Estimates, from a fitted model

Columns: ML-estimated longitudinal sound velocity [km/s]; ML-estimated Young's modulus [GPa]; ML-estimated modulus of compression [GPa]; ML-estimated Debye temperature [K]; ML-estimated thermal conductivity [W/(m K)]
ZnSiO: 6.3, 131, 91, 478, 8.0
LuMn0.3Fe0.7O3: 5.9, 197, 176, 423, 3.75
Ni2MgAs2: 4.9, 96, 98, 299, 24.1
Co2MgZr: 5.8, 167, 127, 416, 33.6
Ca2.98Mg0.02Al0.08Si3Fe1.92O12: 8, 220, 156, 726, 7.2
Zn0.74Fe0.18Mg0.08Al1.4925Ho0.4975O4: 7.5, 228, 194, 604, 4.01
Ba0.42Ni4Sb8.35Sn3.65 (space group Im-3): 4.2, 110, 76, 264, 16.4
Nb3P4Sm2: 5.9, 198, 136, 394, 11.4
Cu0.53Ag0.47TiTe2: 3.3, 54, 43.2, 186, 0.93
InCdAgSe3 (space group #216): 3.5, 38.4, 48.0, 167, 0.83
BiNi4La4: 3.3, 54, 58, 186, 4.84
H1.99F0.01: 2.2, 2.19, 0.73, 119, 3.61
TiZnCu2N2: 6.2, 180, 141, 410, 3.60
Sc2AuC: 5.0, 148, 125, 352, 23.5
BaAsSe: 3.5, 52, 35.9, 204, 1.04
Gd0.7Lu0.3: 3.0, 59, 40.6, 176, 7.1
Cu2Ga0.15Ge0.85Se3: 3.6, 57, 49.7, 243, 1.60
Na10NdAl5Au4O20: 5.2, 111, 87, 416, 2.68
BiLiSe2: 3.1, 52, 40.4, 204, 0.81
Er3S4: 4.5, 102, 91, 279, 4.41
Sn3Tl2Sm4: 3.4, 79, 59, 201, 8.6
K0.08Na0.92F: 5.5, 67, 46.0, 466, 7.9